TiMn2C (space group P4/nmm), (001) surface
functional: ML-r2SCAN
γ_surf: 1.7 J m⁻²

cubic dititanium carbide (100) surface
functional: ML-r2SCAN
γ_surf: 2.1 J m⁻²

ordered Ba₀.₀₆₂₅Ca₀.₉₃₇₅GeO₃ (101̄) surface (space group Cm)
functional: ML-r2SCAN
γ_surf: 1.3 J m⁻²

Ca₂HgI₆O₆Pb₆ (112) surface (space group C2/m)
functional: ML-r2SCAN
γ_surf: 0.2 J m⁻²

HfMo₂ (0001) surface (space group P6₃/mmc)
functional: ML-r2SCAN+rVV10
γ_surf: 3.3 J m⁻²

BiPb₂Se₄Tl (100) surface (space group P4/mmm)
functional: ML-r2SCAN+rVV10
γ_surf: 0.3 J m⁻²

Cl₄OS₃Sb₄ (101) surface (space group P1)
functional: ML-r2SCAN
γ_surf: 0.1 J m⁻²

Ba2Ru2Cu4P5 (space group P4/mmm), (111) surface
functional: ML-r2SCAN
γ_surf: 0.9 J m⁻²